Machine-learning estimates, not calculations

Compound & Symmetry & System & Method & Migration barrier [eV] \\
\hline
fluorite-type CaF2 & Fm-3m & migration of the Ge_{Ca}–Va_{Ca} pair, q = 0 & surrogate r2SCAN & 2.03 \\
zinc blende AlAs & F-43m & C_{i} migration, q = +2 & estimated r2SCAN & 0.85 \\